Rough figures, taken from calculations and perturbed at random

{"formula": "monoclinic HfO2", "case": "substitutional In on the Hf sublattice paired with substitutional Si on the Hf sublattice", "xc": "approximate HSE06", "remark": "the host may rearrange around In_Hf–Si_Hf(+1)", "transition level above valence band (+1/0) [eV]": 0.32}
{"formula": "3C-SiC", "case": "O substituting for C adjacent to a single O atom replacing C", "xc": "approximate HSE06", "binding energy (positive if they attract) (between neutral defects) [eV]": 1.17}
{"formula": "α-Al2O3", "sg": "R-3c", "case": "nearest-neighbor pair of substitutional magnesium on the aluminum sublattice and hafnium replacing an aluminum atom", "xc": "approximate HSE06", "thermodynamic charge transition level (-1/-2) from the valence band [eV]": 7.89}